Machine-learning estimates, not calculations

* 4H-SiC (P63mc), substitutional B on the C sublattice next to an extra, interstitial Co atom: estimated HSE06 binding energy (positive if they attract) (B_C(-1) + Co_i(+2) → B_C–Co_i(+1)) 1.86 eV
* zinc-blende GaAs, nearest-neighbor pair of a P atom occupying an As site and Mg on the Ga site: ML-estimated HSE06 binding energy of the neutral pair 0.19 eV
* monoclinic HfO2 (P21/c), 1NN complex of an extra H atom between lattice sites with Te on the O sublattice: ML-estimated HSE06 binding energy (positive if they attract) (Te_O(0) + H_i(-1) → Te_O–H_i(-1)) 0.54 eV
* bulk 2H-MoS2, interstitial nitrogen beside chlorine in place of one sulfur atom: ML-predicted HSE06 neutral-state association energy 0.95 eV
* α-Al2O3 (R-3c), Si_Al-C_i complex: ML-estimated HSE06 fixed-charge binding energy for Si_Al(+1) + C_i(+4) → Si_Al–C_i(+5) -1.52 eV
* rhombohedral LaAlO3, C at a La site next to Na substituting for Al: ML-estimated HSE06 equilibrium binding energy at mid-gap 1.37 eV
* wurtzite AlN (P63mc), 1NN complex of substitutional S on the N site with one Nb atom in place of a host Al atom: ML-estimated HSE06 energy lowering upon pairing, Nb_Al(-1) + S_N(0) → Nb_Al–S_N(-1) 1.68 eV
* crystalline InGaZnO4, with Ga and Zn ordered in rows, 1NN complex of Ti substituting for In with a vacancy left by a missing Ga atom: ML-estimated HSE06 binding energy of the +2 complex 0.27 eV
* wurtzite GaN, complex of Sc on the Ga site and Te on the N site: estimated HSE06 binding energy (positive if they attract) (between neutral defects) 0.1 eV
* diamond cubic Si (Fd-3m), extra, interstitial Co atom paired with an O_i interstitial: ML-predicted HSE06 binding energy associated with Co_i(+1) + O_i(0) → Co_i–O_i(+1) 0.41 eV
* α-quartz SiO2 (P3221), Zn on Si's site next to interstitial F: surrogate HSE06 energy lowering upon pairing, Zn_Si(-2) + F_i(-1) → Zn_Si–F_i(-3) -1.37 eV
* monoclinic ZrO2, Ga on Zr's site next to interstitial N: ML-predicted HSE06 Fermi-level-dependent binding energy at the conduction band's bottom -0.01 eV
* zinc-blende InP (F-43m), interstitial Ni next to interstitial vanadium (V, which isn't a vacancy): ML-DFT-HSE06 pairing energy (positive if bound) for ($\mathrm{Ni_{i}}$–$\mathrm{vanadium_{i}}$)$^{+1}$ formed from $\mathrm{Ni_{i}}^{0}$ + $\mathrm{vanadium_{i}}^{+1}$ 0.37 eV
* hexagonal La2O3, nearest-neighbour configuration of Cu at an interstitial site and Cu at an interstitial site: ML-HSE06 binding energy for all-neutral constituents 1.14 eV
* bixbyite In2O3 (Ia-3), Fe_In-Na_In pair: ML-estimated HSE06 binding energy (positive if they attract) (Fe_In(0) + Na_In(-1) → Fe_In–Na_In(-1)) 0.66 eV
* Hf0.5Zr0.5O2 in hafnia's polar orthorhombic form, with Hf and Zr in alternate (001) planes, complex of sulfur on the oxygen site and titanium at a zirconium site: estimated HSE06 neutral binding energy 0.69 eV